At the ML-r2SCAN+U shifted to the HSE06 gap level, NaFeAs$_{2}$O$_{7}$ (P-1) shows a threshold energy for direct absorption of 10 per micrometer of 4.49 eV.